Estimated by a model fitted to DFT

We ran ML-estimated HSE06 on Cl on the C site paired with interstitial Cr in 4H-SiC (remark: shallow levels aren't counted) and found that its transition level for 0/-1 relative to the VBM is 2.85 eV.
When a Ta atom occupying a Hf site beside Ca at a Hf site in ferroelectric orthorhombic HfO2 is calculated with ML-predicted HSE06 (remark: shallow levels aren't counted), the ε(-4/-5) above the valence band maximum is 5.61 eV.